Learned estimates of DFT results for possibly hypothetical materials

| Crystal | Symmetry | Method | Single-crystal elastic constant C66 [GPa] |
|---|---|---|---|
| LaSn3S6 | P21/m | ML-r²SCAN+rVV10 | 22.5 |
| Sc5Ge2As | I4/mcm | ML-r2SCAN meta-GGA | 48.3 |
| Ba5 Ga6 La1 | Immm | ML-r2SCAN meta-GGA | 22.0 |
| Hg1 Mg1 Se4 Zn2 | I4̄2m | ML-r²SCAN+rVV10 and r²SCAN | 31.2 |
| As6O7(SO4)2 | Ccc2 | ML-r2SCAN meta-GGA | 14.5 |
| Ga5 Ir1 Rh4 | P4/m | ML-r2SCAN meta-GGA | 79.3 |
| Sc1 Se4 Zr2 | P2/m | ML-r²SCAN+rVV10 | 49.3 |
| Bi1 La2 Mn1 O6 | P2₁/c | ML-r²SCAN+U | 52.7 |
| Ca1 Fe4 Ni1 O12 Te2 | C2/c | ML-r²SCAN+U | 55.6 |
| C₂₀H₂₈MgLi₂O₂₆ | C2/m | ML-r²SCAN+rVV10 | 9.8 |
| Ge2 O25 Sc10 Si3 | P2₁ | ML-r2SCAN meta-GGA | 67.7 |
| Ca2 Fe1 Pd3 | Cmcm | ML-r2SCAN meta-GGA | 29.6 |
| Sr2CrSnO6 | C2/m | ML-r²SCAN+U | 69.2 |
| Al1 Mg1 N1 O1 | P2₁ | ML-r2SCAN meta-GGA | 80.4 |
| Ir2 Rh3 Y8 | C2/m | ML-r2SCAN meta-GGA | 29.8 |
| Hf2Zr4CrMo2N6 | Pmma | ML-r2SCAN meta-GGA | 167.8 |